Within ML-r2SCAN, rhombohedral V2AgAl4 in R-3m is found to have a bulk modulus under hydrostatic loading of 112 GPa.